Calculated results with some random noise added

Task: estimate the approximate HSE06 result for P on C's site next to interstitial F in 4H-SiC (remark: P_C–F_i(+2) is lower with its parts further apart).
Answer: transition level above valence band (+2/0) 0.66 eV

Task: estimate the approximate HSE06 result for a complex of N replacing an O atom and a vacancy on the O site in HfO2 [Pca21] (remark: N_O–v_O(+5) may not be converged; a level of N_O–v_O may be missing).
Answer: charge-conserving binding energy for N_O(+3) + v_O(+2) → N_O–v_O(+5) -0.43 eV

Q: What does approximate r2SCAN give for the -2 state of Hf(Y) diffusing via V(Y) in Y2O3 (bixbyite)?
A: The diffusion barrier (in all three dimensions) is 3.02 eV.

Q: What does approximate HSE06 give for La on Ti moving with a neighbouring V_Ti [-5] in anatase TiO2?
A: The migration barrier (along [1 0 0]) is 1.94 eV.

Q: What does approximate HSE06 give for substitutional C on the As sublattice next to Mg replacing a Ga atom in zinc-blende GaAs?
A: The energy released by the reaction C_As(-1) + Mg_Ga(-1) → C_As–Mg_Ga(-2) is -0.38 eV.

Task: estimate the approximate HSE06 result for F in place of one O atom paired with substitutional N on the O sublattice in orthorhombic Si2N2O (remark: F_O–N_O(-2) has rearranged away from the named sites).
Answer: E(0/-2) − E_VBM 4.31 eV

Q: What does approximate HSE06 give for substitutional C on the N site and B on the Ga sublattice on neighbouring sites in wurtzite GaN [P63mc] (remark: B_Ga–C_N(+3) has rearranged away from the named sites)?
A: The energy of the +3/0 transition above the valence band top is 0.61 eV.

Q: What does approximate r2SCAN give for interstitial Br atoms with charge -1 in Al2O3 [C2/m] (θ-phase) (remark: In r2SCAN a form with the displaced host atom further from the guest, or the host further rearranged, lies up to 0.5 eV below the lowest compact form)?
A: The rate-limiting migration barrier (along [0 1 0]) is 0.96 eV.

Task: estimate the approximate HSE06 result for the 1NN complex of the S_O substitutional defect with substitutional Ge on the Ga site in β-Ga2O3.
Answer: binding energy (positive if they attract) (Ge_Ga(+1) + S_O(+2) → Ge_Ga–S_O(+3)) -0.98 eV

Task: estimate the approximate HSE06 result for a complex of fluorine on the oxygen site and an extra, interstitial oxygen atom in Hf0.5Zr0.5O2 in hafnia's polar orthorhombic form, with Hf and Zr in alternate (001) planes (remark: the host may rearrange around F_O–O_i(+1)).
Answer: pair binding energy at total charge +1 0.02 eV

Task: estimate the approximate HSE06 result for interstitial Br, q = +1 in bixbyite Sc2O3.
Answer: migration barrier (in all three dimensions) 1.75 eV

Q: What does approximate HSE06 give for C on O's site next to S on O's site in α-quartz SiO2 (remark: C_O–S_O(+3) may not be converged; the host may rearrange around C_O–S_O(+2))?
A: The +3/+2 ionization level above the VBM is 0.67 eV.

Q: What does approximate HSE06 give for the +1 state of interstitially diffusing Ta in SiGe, ordered as zinc blende (the real alloy is random) (unpaired electrons: 2)?
A: The energy barrier for diffusion (excluding formation) (in all three dimensions) is 1.84 eV.

Q: What does approximate HSE06 give for the O monovacancy directly beside B substituting for Mg in MgO [Fm-3m] (remark: B_Mg–v_O can rearrange into a lower defect)?
A: The neutral-state association energy is 0.8 eV.

Q: What does approximate HSE06 give for the Sn_C substitutional defect as a nearest neighbour of a single Be atom replacing C in diamond?
A: The equilibrium binding energy at the valence band's top is 5.87 eV.

Q: What does approximate HSE06 give for the nearest-neighbour configuration of a vacancy on the Si sublattice and the V_Si defect in diamond cubic Si [Fd-3m]?
A: The 0/-1 charge-state transition energy above the VBM is 0.71 eV.

Q: What does approximate HSE06 give for the Al_La-H_i pair in hexagonal La2O3?
A: The defect-pair binding energy for Al_La(0) + H_i(-1) → Al_La–H_i(-1) is 0 eV.

Task: estimate the approximate HSE06 result for Al on B's site next to a vacancy of B in hexagonal BN (remark: Al_B–v_B(-3) has rearranged away from the named sites; Al_B–v_B(-3) may not be converged; v_B(-3) may not be converged; v_B can rearrange into a lower defect).
Answer: binding energy associated with Al_B(0) + v_B(-3) → Al_B–v_B(-3) 1.95 eV

Q: What does approximate HSE06 give for the Si_Zr-Ti_Zr complex in monoclinic ZrO2 (remark: some electrons of Si_Zr–Ti_Zr(-2) may be the host's own)?
A: The thermodynamic charge transition level (-1/-2) from the valence band is 5.19 eV.

Task: estimate the approximate HSE06 result for Mg substituting for Zn and an empty In lattice site side by side in crystalline InGaZnO4, with Ga and Zn ordered in rows (remark: Mg_Zn–v_In(-3) can rearrange into a lower defect; Mg_Zn–v_In can rearrange into a lower defect).
Answer: binding energy (positive if they attract) (Fermi level at the conduction band's bottom) -0.25 eV

Task: estimate the approximate HSE06 result for Cu on Zn's site next to Ga on Zn's site in wurtzite ZnO.
Answer: transition level above valence band (+1/0) 2.94 eV

Task: estimate the approximate HSE06 result for the As_Ge-V_Ge complex in argutite (GeO2) (remark: As_Ge–v_Ge(+1) can rearrange into a lower defect; the host may rearrange around As_Ge–v_Ge(+1); As_Ge–v_Ge can rearrange into a lower defect; v_Ge(0) can rearrange into a lower defect; the host may rearrange around v_Ge(0); v_Ge can rearrange into a lower defect).
Answer: binding energy (positive if they attract) (As_Ge(+1) + v_Ge(0) → As_Ge–v_Ge(+1)) 0.16 eV

Q: What does approximate HSE06 give for substitutional P on the Si sublattice next to Y in place of one Hf atom in HfSiO4 [I41/amd]?
A: The binding energy for all-neutral constituents is 7.09 eV.

Task: estimate the approximate r²SCAN result for vanadium diffusing interstitially in Si3N4 [P6_3/m, No. 176] (β-phase, doubly positive, unpaired electrons: 3).
Answer: ΔE_m ([0 0 1] direction) 1.27 eV